ML-r2SCAN+rVV10 predicts that a neutral Sn-site vacancy (VSn) in Au2 Ba1 Bi1 Sn1 (space group I-4m2) (tin chemical potential at its upper limit) has a ΔEf of 0.8 eV.
ML-r2SCAN with HSE06 band edges predicts that an O-site vacancy (VO) in Cr1 La1 O1 S1 (space group P4/nmm) (remark: further charges may be stable) has a (+1/0) defect level above the top of the valence band of 1.2 eV.
ML-r2SCAN+rVV10 with HSE06 band edges gives the orthorhombic silicon diselenide (110)/orthorhombic molybdenum trioxide (100) interface a valence band discontinuity ΔEv (positive if higher in the film) of 2.5 eV.
ML-r2SCAN with HSE06's shift predicts that amorphous In36Zn35Sb24W5 oxide (remark: a learned potential made the glass; this method failed a lab check) has an estimated Tauc gap of 2.6 eV.
ML-r2SCAN+rVV10 with HSE06 band edges gives the tetragonal tin dioxide (100)/tetragonal zinc tin phosphide (110) interface a valence band discontinuity ΔEv (positive if higher in the film) of -2.7 eV.
ML-r²SCAN gives TiFeCoSi (space group P4/mmm) an incompressibility of 219 GPa.
an ML model of a dielectric-dependent hybrid + spin-orbit coupling predicts that the β-Ga2O3/β-Al0.25In0.5Ga1.25O3 heterojunction, pseudomorphic on β-AlGaO3(−201) (remark: this method failed a lab check) has a conduction band discontinuity ΔEc (positive if higher in the second layer) of -0.1 eV.
ML-r2SCAN+rVV10 predicts that Ti in dilute solid solution in antimony (space group R-3m) has a heat of solution with respect to the pure elemental solute of 0.7 eV.
an ML model of a learned potential predicts that a-Si0.54La0.46O1.77 has a mass density of 4.4 g/cm³.
ML-r2SCAN with HSE06's shift gives a-Se0.9Ba0.1 (remark: a learned potential made the glass; this method failed a lab check) an estimated Tauc gap of 1.5 eV.
ML-r²SCAN predicts that ScNi2Ga on GaN(000-1) has a γ_int of 0.3 J/m².
ML-r²SCAN predicts that amorphous Te72Nb22Al6 oxide (remark: a learned potential made the glass) has a static relative permittivity of 23.
ML-RPBE gives the Ca8 Ga1 Ge2(100) surface (space group C2/m) a S adsorption energy (RPBE) of -3.2 eV.
ML-r²SCAN gives the Al2 Ge1 Zr1(021) surface (space group Cmcm) an electron work function of 4.2 eV.
ML-r2SCAN+rVV10 with HSE06 band edges gives the rhombohedral arsenic(0001)/orthorhombic BaCu2Se2(001) interface (remark: this method failed a lab check) an n-type SBH of 1.0 eV.
ML-r2SCAN+rVV10 predicts that amorphous Co oxide (remark: a learned potential made the glass) has a mass density of 5.7 g/cm³.
ML-r²SCAN predicts that the (001) surface of RaGa4O7 (space group C2/c) has an adsorption energy E_ads of S at the r2SCAN level of 0.0 eV.
ML-r²SCAN predicts that a neutral N-site vacancy (VN) in Al35 Mn1 N36 (space group P3m1) (nitrogen chemical potential at its upper limit) has a ΔEf of 2.8 eV.
ML-r²SCAN gives Cu3 Nb3 Sb2 (space group R32) an incompressibility of 158 GPa.
ML-HSE predicts that O2 V2 (space group P63/mmc) has an ε(0) of 10.
ML-r2SCAN+rVV10 predicts that ordered Ba0.5Sr0.25Ca0.25Se (space group P2/m) (T = 300 K) has a phonon thermal conductivity of the isotopically pure crystal of 5 W/(m·K).
ML-HSE06 + spin-orbit coupling predicts that InP/GaAs0.125Sb0.875 on InP(001) (remark: this method failed a lab check) has a valence band discontinuity ΔEv (positive if higher in the first layer) of -1.2 eV.
ML-r2SCAN with HSE06 band edges gives a Ga antisite on the Fr site (GaFr) in F6 Fr3 Ga1 (space group Fm-3m) (in the growth regime where the defect forms most readily) (remark: further charges may be stable) a midgap formation energy of 1.4 eV.
ML-r²SCAN predicts that GaPa3N6 (space group Cmc21) has a clamped-ion dielectric permittivity ε(∞) of 9.